Predictions of a model fitted to DFT for materials that may not exist (not calculations):

[ML-r²SCAN+rVV10 with HSE06 band edges] ML GeS on a Co (0001) electrode (remark: this method failed a lab check): n-type Schottky barrier = 1.02 eV
[ML-r²SCAN+rVV10 with HSE06 band edges] ML BiOCl on a PdBi2 electrode (remark: this method failed a lab check): n-type Schottky barrier = -0.34 eV
[ML-r²SCAN+rVV10 with HSE06 band edges] ML Bi2Te3 on a Pt (100) electrode (remark: this method failed a lab check): n-type Schottky barrier = -0.44 eV
[ML-r²SCAN+rVV10 with HSE06 band edges] ML WSSe (S side down) on a Cu (111) electrode (remark: this method failed a lab check): n-type Schottky barrier = 0.43 eV